According to ML-r2SCAN+rVV10, V(110) on Sr-ended SrVO3(001) (cubic perovskite structure) (remark: this method failed a lab check) has a work of separation of 1.88 J/m².

According to ML-r2SCAN, Ce2YZn3Co2Sb4As4(013) surface in Pmc21 has a surface energy of 0.84 J/m².

According to ML-r2SCAN, amorphous Si63Al30Sc7 oxide (remark: a learned potential made the glass) has a formation energy of -3.01 eV/atom.

At the ML-r2SCAN level, Cs3(B12O12)Cl in R-3m shows a static dielectric constant of 5.41.

According to ML-r2SCAN, amorphous S3H (2.182 g/cc) (remark: a learned potential made the glass) has a static dielectric constant of 6.29.

According to ML-r2SCAN+rVV10 with HSE06 band edges, the interface between Ir (111) and fluorite-type CaF2 (110) has an electron barrier of 5.15 eV.

At the ML-optB88-vdW level, Fe5Bi12Se7S6 in Immm shows a formation energy of -0.25 eV per atom.

According to ML-r2SCAN, Zr3Fe2Ge3(010) surface in Cmcm has an adsorption energy of CO by r2SCAN of -1.72 eV.

At the ML-HSEsol level, VNbO4 in P-1 shows a predicted band gap of 2.61 eV.

At the ML-r2SCAN level, WRu3 in P-6m2 shows a resistivity at 300 K of 17.6 μΩ cm.

At the ML-r2SCAN level, La2O3 in P42/m shows an electronic permittivity by r2SCAN of 4.16.

At the ML-r2SCAN+U level, Ca2Bi2PdRhO10 in P1 shows a formation energy of -1.52 eV per atom.

At the ML-r2SCAN, from the Fermi surface level, La2ZnNi9Ir2Rh10 in P1 shows a mean plasma frequency of 2.62 eV.

At the ML-r2SCAN level, titanium dissolved at low concentration in face-centered cubic Pd shows a heat of solution from its element of -3.23 eV.

At the ML-r2SCAN level, scandium dissolved at low concentration in Zr in P63/mmc shows a heat of solution from its element of -0.02 eV.

At the ML-r2SCAN+rVV10 level, C11H8BrBO3 in P-1 shows a mean electron effective mass of 5.4 electron masses.

At the ML-r2SCAN+U level, RbCo2O4 in Pmmn shows a mean electron effective mass of 4.2 electron masses.

At the ML-r2SCAN level, Al2O3 with an Au3Nb metal gate (remark: a learned potential made the glass) shows a unrelaxed work of separation of 0.67 J/m².

At the ML-r2SCAN level, Ti5Te3Pd3O22 in P2 shows a predicted band gap of 1.03 eV.

At the ML-r2SCAN level, La2IrRh3Ga4 in F-43m shows a shear modulus of 37.6 GPa.

At the ML-r2SCAN+rVV10 with HSE06 band edges level, AgBS2 (101) [I-42d] with a face-centered cubic Al (110) overlayer (remark: this method failed a lab check) shows an electron barrier of 1.52 eV.

According to ML-r2SCAN, the neutral V_{Pt} defect in La2Pt5Ge in Cm (Pt-rich) has a formation energy of 0.88 eV.

At the ML-r2SCAN+rVV10 level, amorphous Al28.2Zr12.1O46.6N13.2 (remark: a learned potential made the glass) shows a Young's modulus of 159 GPa.

At the ML-r2SCAN level, MoIr5Cu3(112) surface in Imm2 shows a surface energy of 2.31 J/m².